Machine-learning estimates for possibly hypothetical materials (not calculations)

- non-crystalline Si0.977B0.023:H (12 at.% H, 2.151 g/cm3): ML-r²SCAN+rVV10 (remark: a learned potential made the glass) formation energy E_f 0.27 eV atom⁻¹
- non-crystalline B-W-Si-Ga-O (cation ratio B:W:Si:Ga = 67:16:13:4): ML-r²SCAN+rVV10 (remark: a learned potential made the glass) formation energy E_f -2.46 eV atom⁻¹
- non-crystalline IGTO (Ga:Sn:In = 49:41:10): ML-r²SCAN+rVV10 (remark: a learned potential made the glass) formation energy E_f -1.86 eV atom⁻¹
- amorphous Al96Mo4 oxynitride with 50% N: ML-r²SCAN+rVV10 (remark: a learned potential made the glass) formation energy E_f -2.19 eV atom⁻¹
- non-crystalline (Hf0.67Ge0.33)O2: ML-r²SCAN+rVV10 (remark: a learned potential made the glass) formation energy E_f -3.05 eV atom⁻¹
- amorphous Co71Ge29 oxide: ML-r²SCAN+rVV10 (remark: a learned potential made the glass) formation energy E_f -1.71 eV atom⁻¹
- amorphous Zr51Ta49 oxide: ML-r²SCAN+rVV10 (remark: a learned potential made the glass) formation energy E_f -3.34 eV atom⁻¹
- amorphous Zr69La31 oxide: ML-r²SCAN+rVV10 (remark: a learned potential made the glass) formation energy E_f -3.72 eV atom⁻¹